Values estimated by a neural network for possibly hypothetical materials (not calculations):

When rhombohedral Au4MgSc3 [R-3m] is calculated with ML-DFT-r2SCAN, the unscreened intraband plasma energy is 4.83 eV.

When monoclinic Ag7Pd5 [C2/m] is calculated with ML-DFT-r2SCAN, the unscreened intraband plasma energy is 5.72 eV.

We ran ML-DFT-r2SCAN on tetragonal In3PdMg4 [P4/mmm] and found that its unscreened intraband plasma energy is 7.58 eV.

When PuGe2 [I41/amd] is calculated with ML-DFT-r2SCAN, the unscreened intraband plasma energy is 2.43 eV.

When hexagonal Mo4V5Ti2 [P6/mmm] is calculated with ML-DFT-r2SCAN, the unscreened intraband plasma energy is 4.03 eV.

When Y2C [R-3m] is calculated with ML-r2SCAN+rVV10, the unscreened intraband plasma energy is 2.56 eV.

We ran ML-DFT-r2SCAN on monoclinic AlFe4Ge [C2/m] and found that its unscreened intraband plasma energy is 5.58 eV.

We ran ML-DFT-r2SCAN on orthorhombic Pt2Au9Sc3 [Immm] and found that its unscreened intraband plasma energy is 3.89 eV.